Estimated by a model fitted to DFT

ML-r2SCAN+rVV10 predicts that antifluorite potassium telluride (110) on top of cubic magnesium ditelluride (110) has an ideal work of separation of 0.4 J m-2. ML-r2SCAN+rVV10 gives P63/mmc Ru(10-10) on P6/mmm NdGa2(0001) an ideal work of separation of 4.2 J m-2. ML-r2SCAN+rVV10 predicts that lithium oxide (110) covered by lead(111) (remark: this method failed a lab check: a work of adhesion's change between two substrates) has an ideal work of separation of 0.5 J m-2. ML-r2SCAN+rVV10 predicts that orthorhombic YGe(001) on top of cubic thallium bromide (100) (remark: this method failed a lab check: work of separation) has an ideal work of separation of 0.7 J m-2. ML-r2SCAN+rVV10 gives K-terminated potassium magnesium fluoride (001) covered by indium(101) (remark: this method failed a lab check: a work of adhesion's change between two substrates) an ideal work of separation of 0.3 J m-2. ML-r2SCAN+rVV10 predicts that fluorite-type PtIn2(111) on top of D022 NbGa3(101) has an ideal work of separation of 2.1 J m-2. ML-r2SCAN+rVV10 predicts that P4/mbm V3B2(100) on Im-3m Nb(110) has an ideal work of separation of 5.3 J m-2. ML-r2SCAN+rVV10 predicts that strontium molybdate(IV) (110) covered by barium(110) (remark: this method has passed no lab check, and failed one on pairs that react) has an ideal work of separation of 1.5 J m-2. ML-r2SCAN+rVV10 predicts that tetragonal tantalum dioxide (110) on top of tetragonal RbAgO(110) (remark: this method failed a lab check: work of separation) has an ideal work of separation of 0.7 J m-2. ML-r2SCAN+rVV10 predicts that Cu3Au-type PaIr3(110) on top of tantalum nitride (11-20) (P-6m2) has an ideal work of separation of 4.5 J m-2. ML-r2SCAN+rVV10 gives fcc silver(100) on top of monoclinic copper germanium sulfide (010) (remark: this method failed a lab check: work of separation) an ideal work of separation of 1.3 J m-2. ML-r2SCAN+rVV10 gives I4/mmm Sr2TiO4(001) on F-43m YNiSb(100) an ideal work of separation of 1.1 J m-2. ML-r2SCAN+rVV10 gives Mn5Si3-type Y5Si3(10-10) on top of CrB-type tantalum monoboride (001) an ideal work of separation of 3.7 J m-2. ML-r2SCAN+rVV10 gives hexagonal zirconium(0001) on top of cubic LaPt2(111) an ideal work of separation of 3.3 J m-2. ML-r2SCAN+rVV10 predicts that cubic titanium carbide (100) on top of bcc niobium(110) has an ideal work of separation of 3.9 J m-2. ML-r2SCAN+rVV10 gives orthorhombic rhodium(III) sulfide (100) on top of cubic SnF3(100) an ideal work of separation of 0.5 J m-2.